Values estimated by a neural network for real and hypothetical materials.

We ran ML-r²SCAN with HSE06 band edges on an O self-interstitial in triclinic NiSiO₃ (nickel metasilicate) (space group P-1, No. 2) (remark: further charges may be stable) and found that its transition level above valence band (0/-1) is 2.36 eV.

We ran ML-r²SCAN+rVV10 on rhombohedral CdCl₃₀Mg₂Pb₈Sn₄ (space group R-3m, No. 166) and found that its hole mass is 4.4 m_e.

When WRe3N2 (space group P-6m2) is calculated with ML-r²SCAN, the resistivity at 300 K is 17.0 μΩ cm.

We ran ML-r²SCAN+rVV10 on orthorhombic Hg₅S₄Se (space group Cmcm, No. 63) and found that its shear modulus is 11.8 GPa.

When LaTa3O9 (space group C2/m) is calculated with ML-r²SCAN and HSE06, the electronic permittivity is 4.66.

When AsH4V(AsH3)O(PO4) (space group P21) is calculated with ML-r²SCAN+U+rVV10 and HSE06, the electronic permittivity is 2.93.

We ran ML-r²SCAN+rVV10 on amorphous C₁₃H₄₈N₂₄Si₁₅ (density 2.007 g/cm³) (remark: a learned potential made the glass) and found that its Young's modulus is 87 GPa.

When I-42d CuBS₂(110) contacted by Fm-3m Cu(111) is calculated with ML-r²SCAN+rVV10 with HSE06 band edges (remark: this method failed a lab check), the electron barrier is 1.31 eV.

When the (110) facet of cubic Mn₃O₈Zn₂ (space group P4₃32, No. 212) is calculated with ML-r²SCAN+U, the ionization potential is 7.11 eV.

We ran ML-r²SCAN on orthorhombic CaS₄Sc₂ (space group Pna2₁, No. 33) and found that its electronic permittivity by r2SCAN is 6.80.

We ran ML-r²SCAN on the amorphous SiO₂–OsSr interface (remark: a learned potential made the glass) and found that its unrelaxed work of separation is 2.16 J/m².

When orthorhombic AlScTe₃ (space group Ama2, No. 40) is calculated with ML-r²SCAN+rVV10 (remark: without LO-TO splitting), the highest zone-center phonon is 353 cm-1.

When amorphous La₂O₃–Bi₂O₃–SiO₂ (49.6 mol% La₂O₃, 27.4 mol% Bi₂O₃, 23 mol% SiO₂) is calculated with ML-r²SCAN (remark: a learned potential made the glass), the static dielectric constant is 21.9.

When monoclinic PdY₈Zn₂ (space group C2/m, No. 12) is calculated with ML-r²SCAN, the estimated band gap is 0.00 eV.

We ran ML-r²SCAN0 on cubic Ca₃₁O₃₂Zn (space group Pm-3m, No. 221) and found that its estimated band gap is 6.76 eV.

When bilayer Ti2MnSe2 is calculated with ML-r²SCAN+rVV10 (remark: this method failed a lab check), the work of separation is 0.388 J/m².